Estimated by a model fitted to DFT

hexagonal ZnS(0001)A covered by orthorhombic ZrPtGe(001) was studied in ML-estimated r2SCAN+rVV10 (remark: this method failed a lab check: work of separation), where its work of separation equals 1.94 J/m².
Within ML-estimated r2SCAN+rVV10, β-Li<sub>3</sub>Sb(110) covered by MgCu2-type YPt<sub>2</sub>(110) (remark: this method failed a lab check: work of separation) is found to have a work of separation of 2.01 J/m².
Within ML-estimated r2SCAN+rVV10, cubic GaAs(110) covered by trigonal Ta<sub>2</sub>C(0001) (remark: this method failed a lab check: work of separation) is found to have a work of separation of 2.82 J/m².
Within ML-estimated r2SCAN+rVV10, ilmenite-type CaSnO<sub>3</sub>(0001) covered by hexagonal WSe<sub>2</sub>(0001) is found to have a work of separation of 0.45 J/m².
rhombohedral RbSmSe<sub>2</sub>(10-14) covered by monoclinic InTaO<sub>4</sub>(110) was studied in ML-estimated r2SCAN+rVV10, where its work of separation equals 0.86 J/m².
Fm-3m Ag(111) on Fm-3m Ca(110) was studied in ML-estimated r2SCAN+rVV10, where its work of separation equals 1.68 J/m².
Within ML-estimated r2SCAN+rVV10, Pnma NiSi(001) on P4/nmm LaOCl(001) (remark: this method failed a lab check: work of separation) is found to have a work of separation of 0.41 J/m².
Within ML-estimated r2SCAN+rVV10, rhombohedral La<sub>4</sub>Ti<sub>3</sub>O<sub>12</sub>(10-14) covered by cubic Mo<sub>3</sub>Si(100) (remark: this method failed a lab check: work of separation) is found to have a work of separation of 1.46 J/m².